MgPtF6 in R-3 by ML-DFT-r2SCAN => spin-orbit-corrected cohesive energy E_coh 3.93 eV per atom
Hg3O2ICl in C2/m by ML-r²SCAN+rVV10 => spin-orbit-corrected cohesive energy E_coh 2.02 eV per atom